# Properties predicted by machine learning for possibly hypothetical materials (not first-principles results)

formula & functional & remark & Young's modulus of elasticity [GPa] \\
\hline
amorphous Mo60Ti24Hf16 & ML-r2SCAN meta-GGA & a learned potential made the glass; the modulus is about 15% above a fully relaxed glass's & 116 \\
amorphous Si66Zr19La15 oxynitride with 19% N & ML-r²SCAN+rVV10 & a learned potential made the glass & 96 \\
amorphous As31Ge24Se45 & ML-r²SCAN+rVV10 & a learned potential made the glass & 21.8 \\
amorphous SbPTe (atomic ratio Sb:P:Te = 26:57:17) & ML-r²SCAN+rVV10 & a learned potential made the glass & 30.0 \\
amorphous Sn₂₀.₈P₈.₄In₃.₂O₆₇.₅ & ML-r²SCAN+rVV10 & a learned potential made the glass & 94 \\
amorphous SiSbTeSe (atomic ratio Si:Sb:Te:Se = 37:25:7:31) & ML-r²SCAN+rVV10 & a learned potential made the glass & 30.7 \\
amorphous In60Ge23Hf17 oxide & ML-r²SCAN+rVV10 & a learned potential made the glass & 106 \\
amorphous Y₂₇Zn₅.₃Zr₄.₅Mg₄.₁O₅₉ & ML-r²SCAN+rVV10 & a learned potential made the glass & 114 \\
amorphous Fe59B21W20 & ML-r2SCAN meta-GGA & a learned potential made the glass; the modulus is about 15% above a fully relaxed glass's & 193 \\
amorphous Hf₁₄.₂Te₇Nb₅.₄Ta₅.₁O₆₈.₄ & ML-r²SCAN+rVV10 & a learned potential made the glass & 92 \\
amorphous Hf₁₇.₅Al₁₀.₂Zr₇.₄O₆₅ & ML-r²SCAN+rVV10 & a learned potential made the glass & 150 \\
amorphous Ta₁₈.₃Si₅.₇Sc₄.₄Ga₃.₂O₆₈.₅ & ML-r²SCAN+rVV10 & a learned potential made the glass & 88 \\
amorphous Ga₂₆Zr₉Si₂.₆O₆₂.₃ & ML-r²SCAN+rVV10 & a learned potential made the glass & 113 \\
amorphous SiTeSe (atomic ratio Si:Te:Se = 15:46:39) & ML-r²SCAN+rVV10 & a learned potential made the glass & 14.9 \\
amorphous InGeTeS (atomic ratio In:Ge:Te:S = 17:36:30:17) & ML-r²SCAN+rVV10 & a learned potential made the glass & 34.1 \\
amorphous Nb95Hf5 oxide & ML-r²SCAN+rVV10 & a learned potential made the glass & 67 \\
amorphous NbSbTeSe (atomic ratio Nb:Sb:Te:Se = 39:14:24:23) & ML-r²SCAN+rVV10 & a learned potential made the glass & 50.8 \\
amorphous Ag9Sb4Te87 & ML-r²SCAN+rVV10 & a learned potential made the glass & 23.7 \\
amorphous Zr₂₃.₆Si₁₃.₃O₄₁.₆N₂₁.₅ & ML-r²SCAN+rVV10 & a learned potential made the glass & 135 \\
CoZrTi glass (atomic ratio Co:Zr:Ti = 55:31:14) & ML-r2SCAN meta-GGA & a learned potential made the glass; the modulus is about 15% above a fully relaxed glass's & 105 \\
amorphous WSiBC (atomic ratio W:Si:B:C = 22:4:19:55, 3.090 g/cc) & ML-r²SCAN+rVV10 & a learned potential made the glass & 511 \\
amorphous Si₃₃.₃Ca₄.₅O₄₄.₁N₁₈ & ML-r²SCAN+rVV10 & a learned potential made the glass & 106 \\
glassy TiO₂-TeO₂-Nb₂O₅-Ta₂O₅ (molar ratio 43.7:41.4:9.8:5.2) & ML-r²SCAN+rVV10 & a learned potential made the glass & 73 \\
amorphous Hf₁₇.₃Zr₁₃.₅Al₆.₈O₄₃.₇N₁₈.₇ & ML-r²SCAN+rVV10 & a learned potential made the glass & 156 \\